Predictions of a model fitted to DFT for real and hypothetical materials (not simulated directly).

With ML-r2SCAN+rVV10, we obtain for the ordered In₀.₅Ga₀.₅Te (001) surface [C2/c] an ionization potential of 4.92 eV. With ML-DFT-r2SCAN, we obtain for the (-111) surface of C16H13BrO4 [P-1] an ionization potential of 5.64 eV. Calculations on the Ca₃Mg₂BeMo₁₈S₂₄ (203̄) surface [P1̄] with ML-r2SCAN+rVV10 yield an ionization potential of 4.98 eV. Calculations on the (0001) surface of GeSiTe3 [P-3] with ML-DFT-r2SCAN yield an ionization potential of 5.38 eV. With ML-r2SCAN+rVV10, we obtain for the (111) surface of Rh2SiSe5 [P2/m] an ionization potential of 5.45 eV. Calculations on the (210) surface of K2Sc10In5AuS24 [F-43m] with ML-DFT-r2SCAN yield an ionization potential of 5.20 eV. With ML-DFT-r2SCAN, we obtain for the orthorhombic Lu₂Mo₃O₁₂ (131) surface an ionization potential of 7.89 eV. Calculations on the ordered Mg₀.₂₅Cd₀.₇₅Te (211) surface [Fd3̄m] with ML-r2SCAN+rVV10 yield an ionization potential of 5.39 eV. Calculations on the CaRh₂O₄ (100) surface [Cmce] with ML-DFT-r2SCAN yield an ionization potential of 2.23 eV. With ML-r2SCAN+rVV10, we obtain for the Rb₃AlCl₆ (110) surface [Cmc2₁] an ionization potential of 6.30 eV. Calculations on the FeCrO₂(OH)₂ (112̄0) surface [R3m] with ML-r2SCAN+rVV10 yield an ionization potential of 4.92 eV. With ML-r2SCAN+rVV10, we obtain for the Li₃AcSe₃ (110) surface [P2₁3] an ionization potential of 5.27 eV. With ML-r2SCAN+rVV10, we obtain for the Cs₂RbAs₃O₃F₁₂ (010) surface [P2₁/c] an ionization potential of 7.75 eV. With ML-DFT-r2SCAN, we obtain for the Lu₃InN₄ (001) surface [P2/c] an ionization potential of 3.84 eV. With ML-DFT-r2SCAN, we obtain for the (114) surface of Na3AmF8 [I4/mmm] an ionization potential of 8.11 eV. With ML-r2SCAN+rVV10, we obtain for the C₂H₈N₄O₃ (010) surface [P2₁/c] an ionization potential of 6.14 eV. Calculations on the (010) surface of BiScSe3 [Pnma] with ML-r2SCAN+rVV10 yield an ionization potential of 5.48 eV. With ML-r2SCAN+rVV10, we obtain for the Pb₄Sc₂O₇ (001) surface [P1̄] an ionization potential of 4.83 eV. With ML-DFT-r2SCAN, we obtain for the Ti₂GeO₅ (101̄0) surface [P3̄] an ionization potential of 5.66 eV. Calculations on the NiP₂S₄ (021) surface [Cm] with ML-r2SCAN+U yield an ionization potential of 5.72 eV. With ML-r2SCAN+rVV10, we obtain for the B₂AsSb (010) surface [Pmc2₁] an ionization potential of 4.61 eV. Calculations on the BeAl₂SiN₄ (001) surface [P1̄] with ML-DFT-r2SCAN yield an ionization potential of 5.66 eV. With ML-DFT-r2SCAN, we obtain for the C₂₀H₃₀Li₂N₂O₁₂ (010) surface [P1̄] an ionization potential of 5.60 eV. With ML-r2SCAN+rVV10, we obtain for the (10-14) surface of Sr3Ta2O8 [R-3m] an ionization potential of 6.25 eV.